* TaVO₅ [P2₁/c], iodine at the oxygen position, at the chemical potential limit most favorable to the defect: ML-r²SCAN with HSE06 band edges (remark: further charges may be stable) formation energy ΔEf with the Fermi level at the center of the bandgap 0.49 eV